{"compound": "AlIr3Mn4", "space_group": "P4/mmm", "method": "ML-DFT-r2SCAN", "plasma energy ħω_p [eV]": 3.2}
{"compound": "Pt7Ga3In9Mn3Y6", "space_group": "P63/mmc", "method": "ML-DFT-r2SCAN", "plasma energy ħω_p [eV]": 2.4}
{"compound": "Y5RuCo2", "space_group": "Pbam", "method": "ML-DFT-r2SCAN", "plasma energy ħω_p [eV]": 1.8}
{"compound": "YSrB12", "space_group": "P4/mmm", "method": "ML-DFT-r2SCAN", "plasma energy ħω_p [eV]": 4.0}
{"compound": "La5Fe3SiRu3", "space_group": "P21/c", "method": "ML-DFT-r2SCAN", "plasma energy ħω_p [eV]": 1.4}
{"compound": "Ga7Co2Ca3", "space_group": "Cmmm", "method": "ML-DFT-r2SCAN", "plasma energy ħω_p [eV]": 3.0}
{"compound": "Ag3Rh2Cr4", "space_group": "C2/m", "method": "ML-DFT-r2SCAN", "plasma energy ħω_p [eV]": 2.5}
{"compound": "Nd6GeP2S3", "space_group": "C2/m", "method": "ML-DFT-r2SCAN", "plasma energy ħω_p [eV]": 3.9}
{"compound": "Al4Ge4Pd8Pt5Au5", "space_group": "Amm2", "method": "ML-DFT-r2SCAN", "plasma energy ħω_p [eV]": 4.0}
{"compound": "Ir3CuZn2Hf12C6", "space_group": "R-3m", "method": "ML-DFT-r2SCAN", "plasma energy ħω_p [eV]": 2.9}
{"compound": "Sc4Pd2TeAl", "space_group": "Cmm2", "method": "ML-DFT-r2SCAN", "plasma energy ħω_p [eV]": 2.6}
{"compound": "Zn2Au4LaCa", "space_group": "P4/mmm", "method": "ML-DFT-r2SCAN", "plasma energy ħω_p [eV]": 5.6}
{"compound": "Nb6Zr3GeN10", "space_group": "P4mm", "method": "ML-DFT-r2SCAN", "plasma energy ħω_p [eV]": 4.7}
{"compound": "WRh7Pt11Mn2", "space_group": "C2/m", "method": "ML-DFT-r2SCAN", "plasma energy ħω_p [eV]": 3.2}
{"compound": "Ni2Nb3Ti3Sc3B24", "space_group": "R-3m", "method": "ML-DFT-r2SCAN", "unscreened plasma frequency ωp from the r²SCAN functional [eV]": 3.1}
{"compound": "Tl2Al3Nd3Na2", "space_group": "P4/mmm", "method": "ML-DFT-r2SCAN", "plasma energy ħω_p [eV]": 2.7}
{"compound": "Sn3WPt12", "space_group": "Pmmm", "method": "ML-DFT-r2SCAN", "plasma energy ħω_p [eV]": 2.2}
{"compound": "Zn4SrBa", "space_group": "Immm", "method": "ML-DFT-r2SCAN", "plasma energy ħω_p [eV]": 4.2}
{"compound": "Sc8BTe3S5", "space_group": "P2", "method": "ML-DFT-r2SCAN", "plasma energy ħω_p [eV]": 2.6}
{"compound": "YPtV", "space_group": "Pbcm", "method": "ML-DFT-r2SCAN", "plasma energy ħω_p [eV]": 1.9}
{"compound": "MnMg13", "space_group": "C2/m", "method": "ML-DFT-r2SCAN", "plasma energy ħω_p [eV]": 4.6}
{"compound": "CaSb", "space_group": "R-3m", "method": "ML-r²SCAN+rVV10", "plasma energy ħω_p [eV]": 2.2}
{"compound": "GaCoRh2", "space_group": "P4/mmm", "method": "ML-DFT-r2SCAN", "plasma energy ħω_p [eV]": 4.5}
{"compound": "Pd24Sn3Sc2Zr4", "space_group": "Cmcm", "method": "ML-DFT-r2SCAN", "plasma energy ħω_p [eV]": 2.8}
{"compound": "AlFe2Ti6", "space_group": "Immm", "method": "ML-DFT-r2SCAN", "plasma energy ħω_p [eV]": 1.7}
{"compound": "MoHf5N6", "space_group": "C2/m", "method": "ML-DFT-r2SCAN", "plasma energy ħω_p [eV]": 5.2}
{"compound": "Pd8SiBi2", "space_group": "C2/m", "method": "ML-DFT-r2SCAN", "plasma energy ħω_p [eV]": 4.2}
{"compound": "RhPd16Cu3Ga2La6", "space_group": "R3m", "method": "ML-DFT-r2SCAN", "plasma energy ħω_p [eV]": 2.4}
{"compound": "CuNi3Zr2Ge4", "space_group": "Amm2", "method": "ML-DFT-r2SCAN", "plasma energy ħω_p [eV]": 3.3}
{"compound": "Bi4Hf15P2H12", "space_group": "I-4m2", "method": "ML-DFT-r2SCAN", "plasma energy ħω_p [eV]": 2.3}
{"compound": "Ta2Nb2SnB4W", "space_group": "Cmcm", "method": "ML-DFT-r2SCAN", "plasma energy ħω_p [eV]": 3.7}
{"compound": "Ba6PdAu2", "space_group": "P21/c", "method": "ML-DFT-r2SCAN", "plasma energy ħω_p [eV]": 1.5}